Estimates for ideal, clean interfaces

We ran ML-r2SCAN+rVV10 on Sr(001)/Ca-terminated CaSnO3(010) (remark: this method failed a lab check: a work of adhesion's change between two substrates) and found that its work of separation is 1.1 J/m².
When Fm-3m Ni(111) on Pm-3m BaZrO3(100) is calculated with ML-r2SCAN+rVV10 (remark: this method failed a lab check: work of separation), the work of separation is 1.25 J/m².
When I-4 Zr3Te(101) on P-3m1 MgBr2(0001) is calculated with ML-r2SCAN+rVV10 (remark: this method failed a lab check: work of separation), the work of separation is 0.42 J/m².
We ran ML-r2SCAN+rVV10 on the orthorhombic AuSn4(010)/cubic Yb(111) interface and found that its work of separation is 1.99 J/m².
We ran ML-r2SCAN+rVV10 on the inverse perovskite K3AuO(110)/cubic Cs2TeCl6(110) interface and found that its work of separation is 0.32 J/m².
When the body-centered cubic Nb(110)/β-Mn-type Mo3Al2C(100) interface is calculated with ML-r2SCAN+rVV10, the work of separation is 4.73 J/m².
When the body-centered cubic Mo(111)/cubic FeNi3(111) interface is calculated with ML-r2SCAN+rVV10, the work of separation is 4.47 J/m².
When the tetragonal TaP(001)/cubic V3Sn(100) interface is calculated with ML-r2SCAN+rVV10, the work of separation is 4.78 J/m².
When the tetragonal Zr9S2(001)/hexagonal MoP(10-10) interface is calculated with ML-r2SCAN+rVV10, the work of separation is 3.92 J/m².
We ran ML-r2SCAN+rVV10 on Pm-3m ZrRu(110) on C2/m Sc2Si2O7(110) (remark: this method failed a lab check: work of separation) and found that its work of separation is 1.43 J/m².
We ran ML-r2SCAN+rVV10 on the hexagonal Ti(10-10)/orthorhombic PbBr2(001) interface (remark: this method failed a lab check: work of separation) and found that its work of separation is 1.87 J/m².
We ran ML-r2SCAN+rVV10 on P63/mmc TaS2(0001) on Fdd2 Y3Ge5(001) and found that its work of separation is 0.86 J/m².
When Fm-3m CdF2(110) on Fdd2 Au2O3(110) is calculated with ML-r2SCAN+rVV10, the work of separation is 1.65 J/m².
When Zr(0001)/NaF(001) is calculated with ML-r2SCAN+rVV10 (remark: this method failed a lab check: a work of adhesion's change between two substrates), the work of separation is 0.59 J/m².
We ran ML-r2SCAN+rVV10 on the face-centered cubic Pt(111)/B2 YbIn(111) interface and found that its work of separation is 3.46 J/m².
When Pt(111)/Al-terminated Nb2AlC(0001) is calculated with ML-r2SCAN+rVV10 (remark: this method has passed no lab check, and failed one on pairs that react), the work of separation is 5.16 J/m².
We ran ML-r2SCAN+rVV10 on the cubic VH2(111)/cubic SrO(100) interface (remark: this method failed a lab check: work of separation) and found that its work of separation is 0.67 J/m².
When the monoclinic Ir4Si5(10-1)/trigonal Ge2Sb2Te5(0001) interface is calculated with ML-r2SCAN+rVV10 (remark: this method failed a lab check: work of separation), the work of separation is 0.81 J/m².
We ran ML-r2SCAN+rVV10 on the tetragonal TiAlN2(001) [rock salt (100)]/rhombohedral Pt3Te4(0001) interface and found that its work of separation is 1.38 J/m².
When the hexagonal Pt2Ge(10-10)/tetragonal SrTiN2(001) interface is calculated with ML-r2SCAN+rVV10 (remark: this method failed a lab check: work of separation), the work of separation is 1.36 J/m².
We ran ML-r2SCAN+rVV10 on the cubic TbHg(100)/rhombohedral RbSmO2(10-14) interface (remark: this method failed a lab check: work of separation) and found that its work of separation is 1.54 J/m².
When the cubic Ir(111)/hexagonal Sm(0001) interface is calculated with ML-r2SCAN+rVV10, the work of separation is 4.39 J/m².
When the cubic Si(110)/rhombohedral BiI3(01-12) interface is calculated with ML-r2SCAN+rVV10, the work of separation is 0.95 J/m².
When the orthorhombic HfSi2(001)/tetragonal Mo3B2(100) interface is calculated with ML-r2SCAN+rVV10, the work of separation is 4.48 J/m².
When the cubic NbC(100)/trigonal CaI2(0001) interface is calculated with ML-r2SCAN+rVV10 (remark: this method failed a lab check: work of separation), the work of separation is 0.35 J/m².
We ran ML-r2SCAN+rVV10 on Ir(001) on N-ended Ta2N(−12−11) (ε-Fe2N structure) (remark: this method has passed no lab check, and failed one on pairs that react) and found that its work of separation is 5.09 J/m².
We ran ML-r2SCAN+rVV10 on the tetragonal LuPO4(100)/tetragonal Bi2O2Te(112) interface and found that its work of separation is 0.69 J/m².
We ran ML-r2SCAN+rVV10 on the CsCl-type TiTc(111)/β-Co(111) interface and found that its work of separation is 4.2 J/m².
When the trigonal Ta2C(10-10)/trigonal Ti3O(0001) interface is calculated with ML-r2SCAN+rVV10, the work of separation is 7.46 J/m².
When the antifluorite Ir2P(111)/rhombohedral CdCN2(01-12) interface is calculated with ML-r2SCAN+rVV10 (remark: this method failed a lab check: work of separation), the work of separation is 1.11 J/m².
When the cubic ScAl3(110)/orthorhombic perovskite SrNbO3(010) interface is calculated with ML-r2SCAN+rVV10, the work of separation is 2.18 J/m².
When the cubic Pd13Te3(111)/hexagonal Be(10-11) interface is calculated with ML-r2SCAN+rVV10, the work of separation is 3.73 J/m².